compound	space group	case	functional	remark	change of the net moment by a vacancy [μB]
Sr2DyRuO6	P21/c	neutral O vacancy	ML-DFT (r2SCAN)	4f moments left out	1.482
Am7As3GeLi2Si6Sr	Cm	neutral V_Am	ML-DFT (r2SCAN)	-	-1.491
Tl2TeS4	C2/m	neutral S vacancy	ML-DFT (r2SCAN)	-	-0.001
BiLa4Se2	Cmcm	neutral V_Se	ML-r2SCAN+rVV10	-	0.006
Fe4Zr	C2/m	neutral V_Fe	ML-DFT (r2SCAN)	-	-2.279
Au4Ba3Sn4	Immm	neutral V_Au	ML-DFT (r2SCAN)	-	0.001
As4In2Ni3O16	P21/c	neutral V_O	ML-hybrid DFT (HSE06)	-	-0.002
N9YZr6	R-3	neutral V_N	ML-DFT (PBEsol)	-	0.002
SnV2O7	C2	neutral O vacancy	ML-DFT (r2SCAN)	-	0.920
CTe5Y5	C2/m	neutral V_Y	ML-DFT (r2SCAN)	-	0.001
GaNa3O8V2	Pnnm	neutral v_O	ML-DFT (r2SCAN)	-	-0.001
N2ThZr2	P-3m1	neutral V_N	ML-r2SCAN+D4	-	0.000